# Approximate values from a learned model for possibly hypothetical materials (not simulated directly)

La$_{2}$MgIr$_{2}$ [Immm], (123) surface by ML-DFT-r2SCAN -> surface energy per unit area 0.99 J m-2
Ti$_{3}$AlN(100)/tetragonal YSi$_{2}$(103) junction by ML-r²SCAN+rVV10 (remark: this method failed a lab check) -> interfacial work of separation 2.72 J m-2
Sc$_{6}$AsP$_{5}$ [C2/m] by ML-DFT-r2SCAN -> elastic shear modulus 69 GPa
Zr$_{3}$Ir$_{2}$Au$_{4}$ [C2/m] by ML-r²SCAN, from the Fermi surface -> mean intraband plasma frequency 3.30 eV
Fe$_{3}$C(110)/hexagonal MoS$_{2}$(0001) by ML-r²SCAN+rVV10 with HSE06 band edges (remark: this method failed a lab check) -> electron injection barrier 0.60 eV
CuPd3F9 [Fdd2] by ML-r²SCAN0 -> electronic part of the relative permittivity (ε$_{el}$) 3.17
NiCoO$_{2}$ [R$\bar{3}$m] by ML-DFT-r2SCAN -> elastic shear modulus 95 GPa
Zr3Ti2Ge3 [P63/mcm], (0001) surface by ML-DFT-r2SCAN -> E$_{vac}$ − E$_{F}$ 3.38 eV
amorphous Nb51S23Se26 by ML-r²SCAN+rVV10 (remark: a learned potential made the glass) -> material density 6.25 g/cm^3
SnO(001) covered by Pt(001) by ML-r²SCAN+rVV10 with HSE06 band edges -> electron injection barrier 0.04 eV
Ba$_{6}$Ag$_{5}$Ge [Immm] by ML-DFT-r2SCAN -> elastic shear modulus 12.7 GPa
LiMnFeAl$_{2}$VO$_{8}$ [C2/m], (001) surface by ML-RPBE -> CH$_{3}$ adsorption energy (RPBE) 0.52 eV
1L-WSSe (S side down)/TaN(110) interface by ML-r²SCAN+rVV10 -> unrelaxed separation energy per unit area 1.47 J m-2
B$_{16}$H$_{16}$Cl$_{6}$O$_{12}$ [P$\bar{1}$] by ML-r²SCAN+rVV10 -> effective mass of electrons 4.3 mₑ
Si–Sb–B–S glass (10 at.% Si, 12 at.% Sb, 39 at.% B and 39 at.% S) by ML-DFT-r2SCAN (remark: a learned potential made the glass) -> static dielectric constant 11.3
Ca$_{3}$Cu$_{3}$(PO$_{4}$)$_{4}$ [P2$_{1}$/c] by an ML model of an optimally tuned hybrid with spin-orbit coupling -> estimated band gap E$_{g}$ 5.10 eV
NaAl(CO3)2 [R-3] by ML-r²SCAN+D4 -> ΔE$_{f}$ -2.10 eV/atom
SnFeAl [Amm2], (011) surface by ML-DFT-r2SCAN -> surface energy per unit area 1.03 J m-2
K6SrMgMnO7 [P63/mmc] by ML-r²SCAN+U and HSE06 -> static ε$_{r}$ 9.3
Ge6Te5Se [C2/m] by ML-r²SCAN+rVV10 -> ΔE$_{f}$ -0.05 eV/atom
amorphous Hf42La42W16 oxide by ML-DFT-r2SCAN (remark: a learned potential made the glass) -> static dielectric constant 20.2
ErMn15C8 [P1] by ML-DFT-PBEsol -> B$_{0}$ 247 GPa
LiAcMoWO8 [P2/c] by ML-DFT-HSE06 -> estimated band gap E$_{g}$ 4.79 eV
Mg$_{3}$CdGa$_{2}$S$_{2}$Cl$_{6}$ [P$\bar{1}$] by ML-HSEsol -> static ε$_{r}$ 10.3
Ho$_{2}$Sc$_{3}$Co$_{2}$SbO$_{13}$ [P3m1] by ML-DFT-r2SCAN -> optical dielectric constant calculated with r2SCAN 5.35
LaTiYO$_{x}$ glass (La:Ti:Y = 61:32:7) by ML-r²SCAN+rVV10 (remark: a learned potential made the glass) -> material density 5.59 g/cm^3
Ta-Si-O-N glass (cation ratio Ta:Si = 53:47, N/(N+O) = 0.31) by an ML model of a learned potential -> mass density ρ$_{m}$ 5.37 g/cm^3
NdSiS [P3m1] by ML-DFT-r2SCAN -> B$_{0}$ 82 GPa
AgCrOF$_{4}$ [P$\bar{1}$] by ML-r²SCAN+U -> ΔE$_{f}$ -2.02 eV/atom
SbO2 [I41/amd], (001) surface by ML-DFT-r2SCAN -> surface energy per unit area 0.16 J m-2
CdTa on an amorphous HfO$_{2}$ substrate, interfacial oxygen 2 nm⁻² by ML-DFT-r2SCAN (remark: a learned potential made the glass) -> unrelaxed interfacial separation energy per unit area 2.03 J m-2
La12OCl34 [Pm] by ML-DFT-r2SCAN -> B$_{0}$ 34.8 GPa